Estimates, from a fitted model

# ML-estimated forbidden gap [eV]; ML-estimated formation energy [eV/atom]
FeGe₂O₆ is 2.60, -1.80
Rb₂As₂GeS₆ is 2.19, -0.69
RbScTe₂O₆ is 3.92, -2.03
Ba2LaAg5Te6 is 1.21, -0.95
MnS₀.₉₀₅₂O₀.₀₅₇₈ is 2.86, -1.05
Cu₂MnSnS₁.₅₈Se₂.₄₂ is 1.34, -0.51
Yb₀.₁Sm₂.₉GaO₆ is 5.16, -3.45
Mg₃Tl₂Te₄ is 1.84, -0.76